ML-HSE06 predicts that rhombohedral Cu₃Se₃Zr [R-3] has a predicted energy band gap of 0.08 eV.
ML-HSE06 predicts that monoclinic DyO₆SbSr₂ [P2₁/c] (remark: 4f levels left out) has a predicted energy band gap of 5.77 eV.
ML-HSE06 predicts that monoclinic Fr₃NpSe₆U₂ [C2/m] has a predicted energy band gap of 0.74 eV.
ML-HSE06 predicts that orthorhombic Ba₃Mo₂N₈Sr₃ [Pbca] has a predicted energy band gap of 3.10 eV.
ML-HSE06 gives tetragonal FeIn₂Rh₃ [P4/mmm] a predicted energy band gap of 0.00 eV.
ML-HSE06 gives TaI2F2 [Immm] a predicted energy band gap of 2.45 eV.
ML-HSEsol gives triclinic Ca₇Cd₈Se₈Te₈Zn [P1] a predicted energy band gap of 2.14 eV.
ML-HSE06 gives monoclinic AlH₈LiN₄ [P2₁/c] a predicted energy band gap of 4.96 eV.
ML-G0W0 with spin-orbit coupling predicts that orthorhombic La₂S₅Th [Pnma] has a predicted energy band gap of 2.61 eV.
ML-HSE06 gives tetragonal As₅HSr₈ [I-4] a predicted energy band gap of 1.99 eV.
ML-HSE06 gives Rb2TiO2Te [Cmcm] a predicted energy band gap of 2.60 eV.
ML-HSE06 gives hexagonal BrHMnS [P6₃mc] a predicted energy band gap of 3.74 eV.
ML-HSE06 predicts that monoclinic C₁₁H₁₆BrSb [P2₁] has a predicted energy band gap of 4.18 eV.
ML-HSE06 gives Cs2RbLuH6 [Fm-3m] a predicted energy band gap of 3.96 eV.
ML-GW (G₀W₀@r²SCAN) predicts that monoclinic Ca₃O₁₂Ta₂Ti₂ [C2] has a predicted energy band gap of 4.34 eV.
ML-HSE06 gives monoclinic Nb₃O₉Tb [C2/m] (remark: 4f levels left out) a predicted energy band gap of 3.45 eV.